La2YRh9 [R-3m, No. 166]
functional: ML-HSE06
predicted band gap: 0.00 eV

Sc11ZrCo7B16(0001) surface [P6/mmm, No. 191]
functional: ML-r2SCAN
surface energy: 1.88 J/m2

In0.5625Al0.4375As/Zn0.375Cd0.1875Mg0.4375S0.375Se0.625 on GaSb(110)
functional: ML-HSE06 with spin–orbit coupling
remark: this method failed a lab check
hole barrier from the first layer into the second: 1.10 eV

MnIrPd(101) surface [P4/nmm, No. 129]
functional: ML-r2SCAN
surface energy: 2.10 J/m2

CdAu2F8 [P-4m2, No. 115]
functional: ML-r2SCAN
hole mass: 4.3 m_e

Tl2Sb2TeSe2S [P-1, No. 2]
functional: ML-r2SCAN
static dielectric constant: 89

Ta2MnCr [Amm2]
functional: ML-r2SCAN
predicted band gap: 0.00 eV

R-3m PtCoO2(0001) on Cmcm Ta3N5(110)
functional: ML-r²SCAN+rVV10 with HSE06 band edges
remark: this method failed a lab check
electron barrier: 0.64 eV

rhombohedral Sb2Te3(0001)/palmierite-type Ba3P2O8(0001) junction
functional: ML-r²SCAN+rVV10 with HSE06 band edges
valence offset (film less substrate): 1.02 eV

Ba2Bi [I4/mmm]
functional: ML-r2SCAN
bulk modulus: 22.8 GPa

Mg4CdSn2Se8 [I-42d], (110) surface
functional: ML-r²SCAN+rVV10
ionization potential: 5.46 eV

BaTi2O5 [Cmce]
functional: ML-HSE06
electronic permittivity: 4.62

Ba3P6O6N8 [P-3, No. 147]
functional: ML-HSE06
predicted band gap: 6.12 eV

CoZn2PtN [P4/mmm, No. 123]
functional: ML-r2SCAN
plasma frequency: 3.51 eV

4H-SiC(000-1) with an YPb3 overlayer
functional: ML-r2SCAN
interface energy: 1.31 J/m²

Sr7Sn(BO3)6 [R-3, No. 148]
functional: ML-r2SCAN
electronic permittivity: 2.95